Neural-network predictions for known or invented materials (not calculations):

ML-r²SCAN gives Y2Pd [Pnma] an interband imaginary permittivity ε″ at 1.5 eV of 20.6.

ML-r²SCAN gives YTiNi4Al2 [P4/nmm] an interband imaginary permittivity ε″ at 1.5 eV of 18.0.

ML-r²SCAN predicts that HfAuGa [P-6m2] has an interband imaginary permittivity ε″ at 1.5 eV of 22.3.

ML-r²SCAN gives Mg15Zr3Ga4Pd4Pt3 [I-42m] an interband imaginary permittivity ε″ at 1.5 eV of 29.6.

ML-r²SCAN gives Ce2FeSi3 [P6/mmm] an interband imaginary permittivity ε″ at 1.5 eV of 23.6.

ML-r²SCAN predicts that MgCu2Si [P63/mmc] has an interband imaginary permittivity ε″ at 1.5 eV of 14.0.

ML-r²SCAN predicts that Sc3TcN4 [Pm-3m] has an interband imaginary permittivity ε″ at 1.5 eV of 12.3.

ML-r²SCAN predicts that TaFeMnCu [Pmmm] has an interband imaginary permittivity ε″ at 1.5 eV of 27.7.

ML-r²SCAN predicts that S3AlSi6 [R-3m] has an interband imaginary permittivity ε″ at 1.5 eV of 1.45.

ML-r²SCAN gives Mg4CoSn3 [P4/mmm] an interband imaginary permittivity ε″ at 1.5 eV of 24.6.

ML-r²SCAN predicts that SrSmInAg7Pd4 [P4/mmm] has an interband imaginary permittivity ε″ at 1.5 eV of 18.0.

ML-r²SCAN gives HfFe2Ge2 [I4/mmm] an interband imaginary permittivity ε″ at 1.5 eV of 23.9.